Machine-learning estimates, not calculations

monoclinic Ni3Sn4(001)/cubic Ni3Si(111) interface by ML-estimated r2SCAN+rVV10 -> ideal work of separation 2.9 J m⁻²
Pnma Ca2Ge(011) on Pnma YF3(101) by ML-estimated r2SCAN+rVV10 -> ideal work of separation 0.9 J m⁻²
orthorhombic OsP2(101)/orthorhombic SrSnO3(101) interface by ML-estimated r2SCAN+rVV10 -> ideal work of separation 2 J m⁻²
cubic Y2C3(110)/orthorhombic PrScO3(001) interface by ML-estimated r2SCAN+rVV10 (remark: this method failed a lab check: work of separation) -> ideal work of separation 1.8 J m⁻²
Fm-3m Cs2ZrCl6(110) on F-43m BN(100) by ML-estimated r2SCAN+rVV10 -> ideal work of separation 0.3 J m⁻²
trigonal GaAsO4(0001)/rhombohedral AlF3(0001) interface by ML-estimated r2SCAN+rVV10 -> ideal work of separation 1.2 J m⁻²
Rh(111)/Pd2Si(0001) (Fe2P type) by ML-estimated r2SCAN+rVV10 (remark: this method has passed no lab check, and failed one on pairs that react) -> ideal work of separation 3.6 J m⁻²
hexagonal VP(10-10)/trigonal CaMg2N2(0001) interface by ML-estimated r2SCAN+rVV10 (remark: this method failed a lab check: work of separation) -> ideal work of separation 1 J m⁻²
I4/mcm Zr2Ni(110) on R-3m RbYS2(10-14) by ML-estimated r2SCAN+rVV10 (remark: this method failed a lab check: work of separation) -> ideal work of separation 1.3 J m⁻²
cubic Cr3Si(100)/tetragonal BPO4(100) interface by ML-estimated r2SCAN+rVV10 (remark: this method failed a lab check: work of separation) -> ideal work of separation 0.7 J m⁻²
Pm-3n Mo3Ga(100) on I4/mcm Mo5Si3(100) by ML-estimated r2SCAN+rVV10 -> ideal work of separation 4.7 J m⁻²
cubic MgAl2O4(100)/tetragonal SnF4(001) interface by ML-estimated r2SCAN+rVV10 -> ideal work of separation 2.2 J m⁻²